Surrogate-model predictions

Task: estimate the surrogate HSE06 result for B on Hf's site next to a vacancy of Hf in HfO2 (Pca21).
Answer: pairing energy ((B_Hf-Vac_Hf)¹⁻ from B_Hf¹⁻ + Vac_Hf⁰, energy released on pairing) 1.19 eV